ML estimates for real and hypothetical materials (not simulated directly)

crystal & theory & remark & n-type Schottky barrier height [eV] \\
\hline
Ir2Si (100) (Pnma) contact on CeO2 (111) (Fm-3m) & ML-r2SCAN+rVV10 with HSE06 band edges & this method failed a lab check & 0.78 \\
Ni3Sn4 (001) (C2/m) contact on LaSF (001) (P4/nmm) & ML-r2SCAN+rVV10 with HSE06 band edges & this method failed a lab check & -0.09 \\
TiAl (101) (P4/mmm) contact on Cu2HgGeS4 (110) (I-42m) & ML-r2SCAN+rVV10 with HSE06 band edges & this method failed a lab check & 0.28 \\
Im-3m K(100) on Pa-3 FeS2(100) & ML-r2SCAN+rVV10 with HSE06 band edges & this method failed a lab check & 0.42 \\
P4/mmm NbRu(101) on Fm-3m MgO(100) & ML-r2SCAN+rVV10 with HSE06 band edges & this method failed a lab check & 2.62 \\
Fm-3m ScB12(111) on R-3c AlF3(11-20) & ML-r2SCAN+rVV10 with HSE06 band edges & this method failed a lab check & 3.37 \\
Rh2P (111) (Fm-3m) contact on GeSe (100) (Pnma) & ML-r2SCAN+rVV10 with HSE06 band edges & this method failed a lab check & 0.67 \\
Pt2Si3 (10-10) (P6_3/mmc) contact on CuGaO2 (01-12) (R-3m) & ML-r2SCAN+rVV10 with HSE06 band edges & this method failed a lab check & 0.91 \\
Pb (110) (Fm-3m) contact on Bi2Sn2O7 (110) (Fd-3m) & ML-r2SCAN+rVV10 with HSE06 band edges & this method failed a lab check & 0.60 \\
Cmcm Nb2B3(010) on I41/amd HfSiO4(101) & ML-r2SCAN+rVV10 with HSE06 band edges & this method failed a lab check & 2.73 \\
VNi3 (101) (I4/mmm) contact on La2SiO5 (010) (P2_1/c), coincidence cell 2 & ML-r2SCAN+rVV10 with HSE06 band edges & this method failed a lab check & 1.86 \\
Nb3Te (110) (Pm-3n) contact on Ag3PO4 (100) (P-43n) & ML-r2SCAN+rVV10 with HSE06 band edges & this method failed a lab check & 0.16 \\
P63/mcm Zr5Si3(0001) on Ia-3 Lu2O3(110) & ML-r2SCAN+rVV10 with HSE06 band edges & this method failed a lab check & 1.23 \\
Tl (10-11) (P6_3/mmc) contact on CaF2 (111) (Fm-3m) & ML-r2SCAN+rVV10 with HSE06 band edges & this method failed a lab check & 3.16 \\
SrTl (111) (Pm-3m) contact on AlPO4 (0001) (P3_121) & ML-r2SCAN+rVV10 with HSE06 band edges & this method failed a lab check & 1.99 \\
Pt (100) (Fm-3m) contact on CoSb3 (110) (Im-3) & ML-r2SCAN+rVV10 with HSE06 band edges & this method failed a lab check & 0.65 \\